# Surrogate-model predictions for known or invented materials (not simulated directly)

With ML-r2SCAN+rVV10, we obtain for the (010) C₁₂H₈N₄O surface (Fdd2, No. 43) an ionization potential of 5.8 eV.
With ML-r2SCAN+rVV10, we obtain for glassy Cu₅₈H₆Si₃₆ (2.395 g/cc) (remark: a learned potential made the glass) a formation energy of 0.2 eV/atom.
Calculations on Sr3GeSe4 (Pmm2) with ML-r2SCAN+rVV10 yield a mean electron mass of 0.3 electron masses.
Calculations on amorphous Ge1O1.45N0.36 on 3C-SiC with ML-r2SCAN with hybrid band edges (remark: a learned potential made the glass; this method failed a lab check) yield an electron barrier of 0.6 eV.
Calculations on Ti₁₃Mo₃C₁₆ (Pm3̄m, No. 221) with ML-DFT (r2SCAN) yield an estimated band gap of 0.0 eV.
Calculations on glassy Si₀.₈₁Al₀.₁₁Y₀.₀₈O₁.₉₀₅ with ML-r2SCAN+rVV10 (remark: a learned potential made the glass) yield a density of 2.5 g/cm³.
Calculations on the (010) surface of Pb2CdTeO6 (C2/c) with ML-DFT (r2SCAN) yield an ionization potential of 5.9 eV.
Calculations on the Ti₂Pd₃/AlN(101̄0) metal-semiconductor junction with ML-DFT (r2SCAN) yield an interface energy of 1.7 J/m².
Calculations on a gallium monovacancy (VGa) in Ga₆Se₇ (P2₁/m, No. 11) with ML-hybrid DFT (HSE06) (remark: further charges may be stable) yield a transition level above valence band (0/-1) of 0.0 eV.
Calculations on Cd in Al at 900 K with ML-DFT (r2SCAN) yield a free energy of segregation to grain boundaries of -0.4 eV.
Calculations on the (201) TaRuB surface (Pbam, No. 55) with ML-DFT (r2SCAN) yield a surface energy of 3.1 J/m².
Calculations on nitrogen on the sulfur site (NS) in Sr₂Al₂S₅ (C2/m, No. 12) with ML-r2SCAN with HSE06 band edges (remark: further charges may be stable) yield a transition level above valence band (+1/0) of 0.6 eV.
With ML-r2SCAN+rVV10 with HSE06 band edges, we obtain for La₂Zr₂O₇(110) (Fd3̄m)/BaTiO₃(010) (Amm2) a valence offset (film less substrate) of 0.0 eV.
Calculations on double-layer Na₂Hf(OH)₆ with ML-r2SCAN+rVV10 (remark: this method failed a lab check) yield a work of separation of 0.46 J/m².
With ML-r2SCAN+rVV10, we obtain for BaSrZn4N4 (Im-3m) an estimated band gap of 0.5 eV.
Calculations on nickel(II) molybdate (P2₁/c, No. 14) with ML-r2SCAN+U yield a hole mass of 6 m_e.
With ML-hybrid DFT (HSE06), we obtain for BaCoZnP (P4/nmm) an estimated band gap of 0.0 eV.
With ML-DFT (r2SCAN), we obtain for the Zr₂Rh/AlGaAs₂(001) metal-semiconductor junction an interface energy of -0.2 J/m².
Calculations on Li₂PbSiO₄ (I4̄2m, No. 121) with ML-DFT (r2SCAN) yield a mean electron mass of 0.6 electron masses.
Calculations on a neutral gold monovacancy (VAu) in AuZn₂Bi (Cm, No. 8) (at the Au-rich extreme) with ML-DFT (r2SCAN) yield a defect formation energy of 0.7 eV.
Calculations on amorphous Er₀.₇Si₀.₃O₁.₆₅ on a single-layer MoS₂ substrate with ML-r2SCAN with hybrid band edges (remark: a learned potential made the glass; this method failed a lab check; 4f levels left out) yield an electron barrier of 3.2 eV.
With ML-r2SCAN+rVV10, we obtain for amorphous Hf57Te25Al18 oxide (remark: a learned potential made the glass) a Young's modulus of 108 GPa.
Calculations on Hf2NbN3 (Cmcm) with ML-DFT (r2SCAN) yield an estimated band gap of 0.0 eV.
With ML-r2SCAN+rVV10 with HSE06 band edges, we obtain for the Au(110) (Fm3̄m)/K₂Te(110) (Fm3̄m) interface, lattice match 2 (remark: this method failed a lab check) an electron barrier of 1.1 eV.
Calculations on the Pd₂B/c-BN(110) metal-semiconductor junction with ML-r2SCAN with HSE06 band edges (remark: this method failed a lab check) yield an electron barrier of 2.6 eV.
With ML-r2SCAN, quasi-harmonic to first order, we obtain for Zr₄Sc₁₅Ti₅N₁₆ (P2/m, No. 10) a mean linear thermal expansion at 300 K by r2SCAN of 7 10⁻⁶/K.
With ML-r2SCAN with HSE06 band edges, we obtain for Ca on Se's site in Ca2OSe (I-42d) (in the growth that favours it most) (remark: further charges may be stable) a formation energy with Fermi level in mid gap of 1.4 eV.
Calculations on the (112) CaYFe₄Si₂C₂ surface (Cmcm, No. 63) with ML-r2SCAN+rVV10 yield a work function of 3.9 eV.
Calculations on the (010) BaAg₂InGe surface (Imm2, No. 44) with ML-RPBE yield an adsorption energy of CO by RPBE of -0.3 eV.
With ML-DFT (r2SCAN), we obtain for the (102) surface of HgBeC2N4 (I-4) a surface energy of 0.4 J/m².
Calculations on the a-SiO₂/a-HfO₂ interface with Al–Ti oxide interlayer (cation ratio 75:25) with ML-DFT (r2SCAN) (remark: a learned potential made the glass; this method failed a lab check; the HfO2 is largely crystalline) yield a threshold shift of 0.17 V.
Calculations on the junction between GaAs₁₋ₓSbₓ (x = 0.75) and AlₓGa₁₋ₓSb (x = 0.375) on a (001) In₀.₈₇₅Al₀.₁₂₅As substrate with ML-HSE06 + SOC (remark: this method failed a lab check) yield a hole barrier from the first layer into the second of 0.0 eV.